Estimates, from a fitted model

For each compound: ML-estimated Debye temperature [K]; ML-estimated atomic volume [Å³]
SbZn2 (Fd-3m) is 197 21.9
Lu$_{7}$Ag$_{2}$Au$_{2}$ is 176 24.0
LiFeSb is 261 17.64
MnInAu$_{2}$ is 160 17.62
BaCuSe$_{2}$ (#129) is 216 25.4
NaCu$_{2}$P$_{2}$ is 335 15.68
YZnIn$_{5}$ is 214 23.7
In$_{0.36}$Ga$_{0.64}$As is 291 24.4
TiCoAs is 482 13.64
Ti6AlN4 (Cmcm) is 690 11.44
Mn$_{2}$GaCuS$_{4}$ is 301 20.2
Cu$_{0.9}$Ag$_{0.1}$ is 319 12.35
BClO (#129) is 255 18.32
Ho$_{4}$ScCu is 184 26.8
YbRu$_{4}$Sb$_{12}$ is 256 23.1
Au$_{1.8}$Pd$_{0.2}$In$_{0.951}$ is 167 18.45
V$_{2}$PdC (#194) is 446 11.73
RbO$_{4}$ is 181 18.28
La3Ir4 is 176 21.7
La$_{0.8}$Cr$_{0.2}$FeAsO$_{0.85}$ is 308 16.97
Mg$_{2.98}$Y$_{0.02}$Sb$_{2}$ is 226 26.3
Ce$_{0.75}$Er$_{0.25}$ is 134 33.3
Li$_{5}$TiNiAsO$_{8}$ is 627 9.11
YRe0.8SiCo0.2 is 332 18.45
Ni$_{2}$YZn is 305 15.98
Na2S2P2O11 is 411 12.48
MgPd$_{2}$Si$_{2}$ is 332 15.49
Nd$_{2}$Fe$_{2}$C$_{3}$ is 370 14.54
NdCd$_{2}$Pd$_{4}$ is 243 18.23
Ag$_{2}$CsPSe$_{4}$ is 155 28.0
CaMnNiAs2 is 241 17.92
Sr$_{5}$In$_{4}$Bi$_{5}$ is 147 33.5